Estimated by a model fitted to DFT

w-AlN, defect pair of Fe on the Al site and Ti on the Al site (Fe_Al–Ti_Al) by ML-DFT-HSE06 -> binding energy of the complex (> 0 is attractive) for neutral defects 1.01 eV
HfO2 (Pca21), Pd migration by the interstitial mechanism, polar orthorhombic, charge +3 by ML-predicted DFT-r2SCAN -> migration barrier 2.66 eV
h-BN (#194), defect pair of Br on the N site and C on the B site (Br_N–C_B) by ML-DFT-HSE06 (remark: shallow levels aren't counted) -> transition level ε(+3/+2) measured from the VBM 1.3 eV
monoclinic Ga2O3, defect pair of Li on the Ga site and a Ga vacancy (Li_Ga–V_Ga) by ML-estimated DFT-HSE06 (remark: shallow levels aren't counted) -> transition level ε(+1/0) measured from the VBM 1.45 eV